Estimates, from a fitted model

# ML-estimated energy gap [eV]; ML-estimated formation enthalpy [eV/atom]
Ca4TaAlO8 (No. 14) | 5.0 -3.38
(NF4)2CuCl2I2 | 2.6 -0.89
RbTi2F7 (P2/m) | 6.0 -3.59
Cs2SnCl4.4Br1.6 | 3.9 -1.71
KBiSO | 1.7 -1.17
Na2EuSiSe4 | 2.4 -1.39
Na0.62K0.38Ag2PS4 | 2.9 -0.56
Rb2NaVO4 | 3.9 -2.34
Ba5Zr2N6 | 1.6 -1.19
Cu0.635In0.465Ga0.155Ge0.375Se2 | 1.4 -0.48
NaZnAsP2 | 1.3 -0.36
Gd2Re3C10Cl2O15 | 3.4 -1.40
Rb2SF6 | 4.7 -2.25
TlAgSe4 | 1.3 -0.14
K2MgTe2 | 3.2 -1.21
RbTaSiS5 (No. 2) | 1.9 -1.14
Y2InCO6 | 4.6 -2.84
Ba4O3 | 1.0 -2.39
SiNI | 4.5 -0.83
Li0.5Zn1.6Ge0.4Ga0.5N3 | 2.5 -0.31
Na2TeSe2O6F2 (No. 64) | 4.3 -1.55
CdCu2GeTe0.77S3.23 | 1.7 -0.44
Ni0.57Ca0.43O | 3.4 -2.14
B0.0012Al0.1188Ga0.38In0.5P | 2.0 -0.45
Cs3Ba2Te11As | 1.0 -0.89
Ag3DyAl2Se6 | 2.1 -0.92
Ba4.7Mg0.3Nb3TaO15 | 3.8 -3.24
CeV2O9 | 2.1 -2.42
CsScV6S2O21 | 1.9 -2.36
Cs2NaCo0.1V0.9Cl6 (No. 225) | 2.6 -2.02
Rb3H(WO4)2 | 5.2 -2.18
Zr3Cd2Tl12TeS13 | 1.6 -0.81